# Neural-network predictions for known or invented materials (not first-principles results)

Crystal, Functional, Remark, Result
amorphous Si54Sr39Al7 oxynitride with 11% N, ML-r2SCAN, a learned potential made the glass, estimated E_g including tail states 3.63 eV
amorphous As37Si7S47Se9, ML-HSE06, a learned potential made the glass, estimated E_g excluding tail states 2.64 eV
glassy S49Sb19Se32, ML-HSE06, a learned potential made the glass, estimated E_g excluding tail states 1.83 eV
glassy Ge0.75Y0.16Ti0.09O1.92, ML-HSE06, a learned potential made the glass, estimated E_g including tail states 4.69 eV
melt-quenched amorphous 39Y2O3·36Al2O3·25La2O3, ML-HSE06, a learned potential made the glass, estimated E_g including tail states 5.10 eV
glassy Mg0.43Si0.34La0.23O1.455, ML-r2SCAN, a learned potential made the glass, estimated E_g including tail states 4.29 eV
glassy Ta0.58Al0.32Mg0.1O2.03, ML-r2SCAN, a learned potential made the glass, estimated E_g including tail states 3.76 eV
amorphous Al56Si34La10 oxide, ML-HSE06, a learned potential made the glass, estimated E_g including tail states 5.53 eV
amorphous Mg61Al28Pt11 oxide, ML-HSE06, a learned potential made the glass, estimated E_g including tail states 4.44 eV
glassy As4Ge12Se63Si21, ML-r²SCAN+D3, a learned potential made the glass, estimated E_g excluding tail states 2.01 eV
glassy As34Ga23Sb21Te22, ML-HSE06, a learned potential made the glass, estimated E_g excluding tail states 1.47 eV
amorphous Ta42Si31Y20Sc7 oxynitride with 40% N, ML-HSE06, a learned potential made the glass, estimated E_g including tail states 3.54 eV
glassy Ga0.54Al0.46OxNy (N/(N+O) = 0.08), ML-r2SCAN, a learned potential made the glass, estimated E_g including tail states 3.05 eV
glassy Sc0.43Ge0.34Sr0.23O1.555, ML-r2SCAN, a learned potential made the glass, estimated E_g including tail states 3.97 eV
glassy Ga16Ge35S49, ML-r²SCAN+D3, a learned potential made the glass, estimated E_g excluding tail states 1.70 eV
glassy Si0.59Sr0.41O1.59, ML-HSE06, a learned potential made the glass, estimated E_g including tail states 5.36 eV